# Surrogate-model predictions

Crystal & Space group & Method & CBM effective mass [mₑ] \\
\hline
As2GeO8Sr & C2/m, No. 12 & ML-r2SCAN+U & 0.4 \\